Estimated by a model fitted to DFT

Compound	Theory	Remark	Work of separation [J/m²]
tetragonal Hf3Te2(001) on orthorhombic Pd3Te2(010)	estimated r2SCAN+rVV10	-	0.7
cubic HfN(100) on rutile IrO2(100)	estimated r2SCAN+rVV10	-	4.2
orthorhombic Ru5Si3(010) on bcc Na(100)	estimated r2SCAN+rVV10	-	1.6
orthorhombic YGe(010) on monoclinic BaTi2O5(10-1)	estimated r2SCAN+rVV10	this method failed a lab check: work of separation	1.6
trigonal SrMg2N2(0001) on orthorhombic Ba3P4(010)	estimated r2SCAN+rVV10	-	0.6
tetragonal ZrH2(101) on cubic ZrIr3(100)	estimated r2SCAN+rVV10	-	4
Fm-3m CoSi2(111) on Ccce AuSn4(001)	estimated r2SCAN+rVV10	-	1.7
bcc W(110) on C40 NbGe2(0001)	estimated r2SCAN+rVV10	-	4.6
Os(0001) on PbWO4(101) (scheelite structure)	estimated r2SCAN+rVV10	this method failed a lab check: a work of adhesion's change between two substrates	0.9
hexagonal Cr2AlC(0001) on hexagonal NbB2(0001)	estimated r2SCAN+rVV10	-	5.9
Pnnm OsP2(010) on R-3m Sr3P2O8(01-15)	estimated r2SCAN+rVV10	-	0.7
pyrite-type PdSb2(111) on hexagonal GaS(0001)	estimated r2SCAN+rVV10	this method failed a lab check: work of separation	0.5
R-3m Ba2NF(0001) on Fm-3m Li3Sb(111)	estimated r2SCAN+rVV10	-	0.7
Pnma La2TiO5(001) on F-43m ZnS(110)	estimated r2SCAN+rVV10	-	1.3
cubic LaPt2(111) on CsCl-type LiTl(110)	estimated r2SCAN+rVV10	-	1.9
α-Pt2Si(112) on tetragonal NbP(101)	estimated r2SCAN+rVV10	-	2.8
orthorhombic ScGe2(021) on marcasite-type OsSb2(010)	estimated r2SCAN+rVV10	this method failed a lab check: work of separation	1.6
P-4m2 CdZnTe2(001) [zincblende (100)] on C2/m Al2O3(100)	estimated r2SCAN+rVV10	-	0.3
cubic GeTe(100) on tetragonal Cu2CdGeSe4(001)	estimated r2SCAN+rVV10	-	0.5
cubic Cs2PtCl6(110) on cubic ZrO2(110)	estimated r2SCAN+rVV10	-	0.4
Pm-3m TmMg(100) on P6/mmm YbSi2(10-11)	estimated r2SCAN+rVV10	-	2.5
orthorhombic AlGaN2(010) [wurtzite (10-10)] on antifluorite K2S(111)	estimated r2SCAN+rVV10	-	0.7
tetragonal W2B(101) on cubic SrPd2(100)	estimated r2SCAN+rVV10	-	3.2
Pnma Co2Si(101) on R-3 MnTiO3(10-14)	estimated r2SCAN+rVV10	this method failed a lab check: work of separation	1.7
tetragonal NbTe4(111) on cubic FeRh(100)	estimated r2SCAN+rVV10	-	2.4
Fm-3m YH2(111) on Fm-3m TbTe(100)	estimated r2SCAN+rVV10	-	1
orthorhombic BaI2(001) on rhombohedral La2GeI2(0001)	estimated r2SCAN+rVV10	-	0.2
monoclinic BiO2(100) on tetragonal InGaP2(112) [zincblende (110)]	estimated r2SCAN+rVV10	-	0.7
hexagonal YCu5(0001) on MAX-phase Ti2AlN(0001)	estimated r2SCAN+rVV10	-	4.4
cubic BAs(111)B on tetragonal La2Pd2O5(100)	estimated r2SCAN+rVV10	-	1.8
L12 ThRh3(100) on tetragonal ZnSnAs2(100)	estimated r2SCAN+rVV10	this method failed a lab check: work of separation	4
Chevrel-phase Mo3Te4(10-11) on hexagonal AlB2(0001)	estimated r2SCAN+rVV10	-	1